Machine-learning estimates, not calculations

niobium phosphide (001)/lanthanum fluorosulfide (001) was studied in ML-estimated r²SCAN+rVV10 (remark: this method failed a lab check: work of separation), where its work of separation equals 2.2 J/m².
palladium(II) selenide (100)/rubidium hexachloroplatinate (111) was studied in ML-estimated r²SCAN+rVV10, where its work of separation equals 0.4 J/m².
Within ML-estimated r²SCAN+rVV10, P63/m Nb3S4(10-10) on Fm-3m K2SnCl6(110) (remark: this method failed a lab check: work of separation) is found to have a work of separation of 1.3 J/m².
Within ML-estimated r²SCAN+rVV10, Tl(0001) on LiGaO2(100) (β-NaFeO2 structure) (remark: this method failed a lab check: a work of adhesion's change between two substrates) is found to have a work of separation of 1 J/m².
cuprous chromite (01-12)/sodium chloride (100) was studied in ML-estimated r²SCAN+rVV10, where its work of separation equals 0.4 J/m².
Ba3P4 (010)/uranium trioxide (100) was studied in ML-estimated r²SCAN+rVV10, where its work of separation equals 1.2 J/m².
Within ML-estimated r²SCAN+rVV10, dimolybdenum nitride (001)/Ni3Sn4 (001) is found to have a work of separation of 2.5 J/m².
ScNi2 (111)/KDyS2 (10-14) was studied in ML-estimated r²SCAN+rVV10 (remark: this method failed a lab check: work of separation), where its work of separation equals 1.4 J/m².